Surrogate-model predictions

An interstitial Li atom adjacent to the Ni interstitial in baddeleyite-type HfO2 was studied in ML-estimated HSE06, where its binding energy associated with Li_i(+1) + Ni_i(0) → Li_i–Ni_i(+1) equals 0.21 eV.